We used a machine-learned model to estimate what the named method would give for every value below; these are not calculations or measurements. Some random noise has been added.

For the Co interstitial paired with vanadium on the Zn sublattice at nearest-neighbour distance in zinc-blende ZnTe, the complex binding energy (sum of the two neutral formation energies minus that of the neutral pair) at the surrogate HSE06 level of theory is about 2.62 eV.
What does surrogate HSE06 give for the binding energy of N substituting for O and a single Mn interstitial on neighbouring sites in rock-salt MgO (remark: all defects neutral)? 4.9 eV.
For reference, the surrogate r2SCAN segregation energy (minimum dopant energy over interface sites minus its energy within the semiconductor) for an interstitial O atom sitting between the ScSi (CrB type) film and the SiGe(001) surface (remark: an idealized interface) is -2.5 eV.
When the 1NN complex of an adsorbed Pd atom with the Mo vacancy in monolayer MoSe2 is treated with surrogate HSE06, the neutral-pair binding energy (positive when the pair is more stable than its separate neutral parts) is about 4.1 eV.
The segregation energy (final minus initial energy as the dopant leaves the semiconductor interior for the best interface site) that surrogate r2SCAN assigns to F at an interstitial site at the VSi2 (CrSi2 type)/Ge(111) interface (remark: an idealized interface) is about -1.4 eV.
Entry for a single Ru interstitial as a nearest neighbour of interstitial Zn in GaN (P63mc): surrogate HSE06 pair binding energy (neutral charge states, negative if unbound) = 1.15 eV.
What does surrogate r2SCAN+rVV10 give for the relaxed film-substrate work of separation of Ru(0001) on CdF2(111) (fluorite structure) with Cr at a coverage of 1/2 ML between them (remark: this method failed a lab check: a work of adhesion's change between two substrates)? 2.04 J/m2.
Property: binding energy (energy released when two neutral defects form a neutral pair); system: a single Cl interstitial with the Zr_Be substitutional defect as its nearest neighbour in wurtzite BeO; surrogate HSE06 value: 5.4 eV.
